Surrogate-model predictions

[ML-estimated HSE06] monoclinic hafnium oxide, N-Sn pair (N_O–Sn_Hf): binding energy (positive if they attract) (N_O(+2) + Sn_Hf(0) → N_O–Sn_Hf(+2)) = 0.39 eV